These notes report only estimates from a machine-learned model of what the named methods would give, not calculations or measurements. Some random noise has been added.

The binding energy (positive if they attract) (between neutral defects) obtained with ML-estimated hybrid DFT (HSE06) for the gold–gold complex (Au_i–Au_i) in diamond-cubic germanium (Fd-3m) is 0.5 eV.
In the case of the defect in diamond-cubic Ge (Fd-3m) made by adding a single Mo interstitial to a vacant site bordered by two Si in substitutional positions (remark: all defects neutral), the stepwise interstitial binding energy from ML-estimated hybrid DFT (HSE06) is 3.84 eV.
ML-estimated hybrid DFT (HSE06) puts the Eb for neutral pair from neutral constituents (isolated defects minus complex) for interstitial B next to interstitial F in zinc-blende SiGe (F-43m, an ordered alloy) at 1.7 eV.
For the Be-F pair (Be_{Si}–F_{i}) in zincblende Si0.5Ge0.5 (F-43m, ordered mixed crystal), the binding energy (positive if they attract) (between neutral defects) expected from ML-estimated hybrid DFT (HSE06) is 1.6 eV.
Density functional theory with ML-estimated hybrid DFT (HSE06) puts the pairing energy (neutral pair from neutral constituents, positive if bound) for a sodium–nitrogen defect pair (Na<sub>Si</sub>–N<sub>Si</sub>) in diamond cubic Si at about 3.26 eV.
The entry for silicon containing an interstitial Mn atom attached to the vacancy-centred Al2V cluster records the ML-estimated hybrid DFT (HSE06) neutral-interstitial binding energy as 3.0 eV.
The value we adopt for the ML-estimated hybrid DFT (HSE06) binding energy (positive if they attract) (between neutral defects) of Bi on Ge's site next to interstitial Zr in diamond-cubic Ge (Fd-3m) is about 0.1 eV.
Using ML-estimated hybrid DFT (HSE06), we find that the complex binding energy (neutral defects, > 0 is attractive) for Li on Si's site next to Mg on Ge's site in zinc-blende SiGe (F-43m, an ordered alloy) is 2.3 eV.
With exchange and correlation described by ML-estimated hybrid DFT (HSE06), the binding energy Eb for neutral defects (> 0 is attractive) for a nearest-neighbor Y_{Si}–Oᵢ pair in diamond cubic Si (#227) is 1.6 eV.
The ML-estimated hybrid DFT (HSE06) functional places the total binding energy (neutral cluster relative to all its separate neutral parts, positive if bound) for a vacancy with one Zn and three Sb on neighbouring lattice sites in Si-I at 6.6 eV.
With ML-estimated hybrid DFT (HSE06), the binding energy (positive if they attract) (between neutral defects) for a Sc_Ge-Naᵢ pair in zincblende SiGe (ordered alloy) is 1.55 eV.
Property: total binding energy (neutral cluster relative to all its separate neutral parts, positive if bound); system: a single BBi2V defect in α-Ge; ML-estimated hybrid DFT (HSE06) value: about 3.4 eV.
